junction between β-Al0.5In0.5GaO3 and β-AlIn0.25Ga0.75O3 (substrate: β-Al1.25In0.25Ga0.5O3(001)) | an ML model of a dielectric-dependent hybrid with spin–orbit coupling (remark: this method failed a lab check) | CBO (second layer relative to the first layer) 0.62 eV
junction between strontium germanate and BiIn0.25Lu0.75O3 (substrate: LSAT(001)) | an ML model of a dielectric-dependent hybrid with spin–orbit coupling (remark: this method failed a lab check) | CBO (second layer relative to the first layer) 2.23 eV
junction between Ba0.5Pb0.5HfO3 and lanthanum indate (substrate: PbZrO3(001)) | an ML model of a dielectric-dependent hybrid with spin–orbit coupling (remark: this method failed a lab check) | CBO (second layer relative to the first layer) 0.16 eV
junction between β-(In0.25Ga0.75)2O3 and β-(Al0.75Ga0.25)2O3 (substrate: β-Ga2O3(010)) | an ML model of a dielectric-dependent hybrid with spin–orbit coupling (remark: this method failed a lab check) | CBO (second layer relative to the first layer) 1.95 eV